RbBiGeS4 in P21/c, No. 14, (21-1)-oriented surface, from the bulk band edges / ML-hybrid DFT (HSE06) / ionization potential: 6.23 eV
MnSnF4 in P-1, No. 2, (103)-oriented surface, from the bulk band edges / ML-hybrid DFT (HSE06) / ionization potential: 6.62 eV
Lu6RhO12 in R-3, (0001) surface, from the bulk band edges / ML-DFT (r2SCAN) / ionization potential: 6.23 eV
CaV2O6 in C2/m, (20-1) surface, from the bulk band edges / ML-DFT (r2SCAN) / ionization potential: 9.17 eV